Machine-learning estimates, not calculations

We ran ML-HSE06 on a complex of Hf in place of one In atom and substitutional Ti on the In sublattice in InGaZnO4 [P2/m] (an ordered alloy) and found that its complex binding energy for total charge +2 is -0.12 eV.
When the nearest-neighbour pair of P occupying one O site and interstitial Li in anatase TiO2 [I41/amd] is calculated with ML-estimated HSE06, the binding energy (positive if they attract) (P_O(+7) + Li_i(+1) → P_O–Li_i(+8)) is -0.37 eV.
We ran ML-predicted HSE06 on the W-on-La substitution directly beside Ti occupying one La site in A-La2O3 and found that its binding energy (Fermi level at mid-gap) is 0.31 eV.
We ran estimated HSE06 on P on O's site next to Te on O's site in ZrSiO4 [I41/amd] and found that its binding energy (positive if they attract) (P_O(+5) + Te_O(0) → P_O–Te_O(+5)) is 1.75 eV.
When a single Re atom replacing La and B occupying one Al site on neighbouring sites in rhombohedral LaAlO3 is calculated with ML-estimated HSE06, the binding energy of the complex formed via B_Al(0) + Re_La(+3) → B_Al–Re_La(+3) is 0.52 eV.
When a complex of substitutional Re on the W site and I occupying one S site at nearest-neighbour separation in 2H-WS2 is calculated with estimated HSE06, the binding energy (attraction positive) for I_S(+1) + Re_W(+1) → I_S–Re_W(+2) is -0.67 eV.
We ran surrogate HSE06 on a nearest-neighbor pair of Sn substituting for Ga and Ge replacing a Ga atom in CuAu-I ordered InGaAs2 (an ordered alloy) and found that its reaction energy gain for Ge_Ga(+1) + Sn_Ga(+1) → Ge_Ga–Sn_Ga(+2) is -0.28 eV.
We ran ML-estimated HSE06 on Al occupying one Si site and N at an interstitial site side by side in diamond cubic Si and found that its Fermi-level-dependent binding energy at the valence band's top is 1.15 eV.
When the Be-on-Mo substitution directly beside the Be_Mo substitutional defect in 2H-MoS2 [P63/mmc] is calculated with surrogate HSE06, the neutral complex dissociation energy is 1.3 eV.
When a nearest-neighbor pair of an extra, interstitial H atom and Nb on the Ga site in wurtzite GaN [P63mc] is calculated with ML-predicted HSE06, the complex binding energy, Nb_Ga(0) + H_i(+1) → Nb_Ga–H_i(+1) is 1.06 eV.
When the Nb_Sn-Re_Sn complex in rutile SnO2 is calculated with ML-predicted HSE06, the binding energy evaluated at mid-gap is -0.77 eV.
When a complex of Mn substituting for Hf and a Sr atom occupying a Hf site in monoclinic HfO2 is calculated with ML-predicted HSE06, the defect-pair binding energy for Mn_Hf(-1) + Sr_Hf(-2) → Mn_Hf–Sr_Hf(-3) is 0.03 eV.
We ran estimated HSE06 on B substituting for Si next to a N_i interstitial in alpha-quartz SiO2 and found that its stabilization energy of the pair in B_Si(0) + N_i(+2) → B_Si–N_i(+2) is 2.66 eV.
We ran ML-predicted HSE06 on a nearest-neighbor pair of an extra, interstitial Cl atom and a V_Ge vacancy in Ge-I and found that its Fermi-level-dependent binding energy at the conduction band's bottom is 2.08 eV.
We ran ML-HSE06 on Fe on the Zr sublattice adjacent to the Ag_Zr substitutional defect in Hf0.5Zr0.5O2 in hafnia's polar orthorhombic form, with Hf and Zr in alternate (001) planes and found that its complex binding energy for total charge +2 is 0.2 eV.
We ran estimated HSE06 on interstitial C next to interstitial N in wurtzite AlN and found that its binding energy with the Fermi level at mid-gap is 2.88 eV.
When vanadium (V, which isn't a vacancy) on C's site next to vanadium (V, which isn't a vacancy) on Si's site in 3C-SiC [F-43m] is calculated with surrogate HSE06, the binding energy (positive if they attract) (Fermi level at mid-gap) is 0.95 eV.
We ran surrogate HSE06 on a silver atom occupying a silicon site paired with substitutional manganese on the silicon sublattice in β-Si3N4 and found that its binding energy of the pair in charge state -1 is 1.05 eV.
We ran surrogate HSE06 on substitutional Sc on the Al sublattice beside Ca substituting for Al in α-Al2O3 and found that its binding energy associated with Ca_Al(+2) + Sc_Al(0) → Ca_Al–Sc_Al(+2) is 0.24 eV.
We ran surrogate HSE06 on a K_i interstitial beside Ti at a Ge site in α-quartz GeO2 and found that its binding energy of the -1 complex is 0.4 eV.
We ran estimated HSE06 on the Br_Te-Li_i complex in zinc-blende CdTe and found that its binding energy in the neutral charge state is -0.04 eV.
When carbon on the phosphorus site paired with a Sr_Ga substitution in zinc-blende GaP is calculated with ML-predicted HSE06, the binding energy (positive if they attract) (between neutral defects) is 0.97 eV.
When a nearest-neighbor pair of Zn on the B site and a Si atom occupying a B site in c-BAs is calculated with ML-HSE06, the charge-conserving binding energy for Si_B(+1) + Zn_B(-1) → Si_B–Zn_B(0) is 0.44 eV.
When the 1NN complex of the Mo_Ga substitutional defect with substitutional Be on the Ga site in zinc-blende GaAs is calculated with ML-HSE06, the fixed-charge binding energy for Be_Ga(-1) + Mo_Ga(+1) → Be_Ga–Mo_Ga(0) is 0.31 eV.